- Hf2Cu (I4/mcm, #140): ML-DFT (r2SCAN) resistivity at 300 K 84 μΩ cm
- C3H2Cl3N3 (P2_1/c, #14): ML-r2SCAN+rVV10 electron effective mass 5 m_e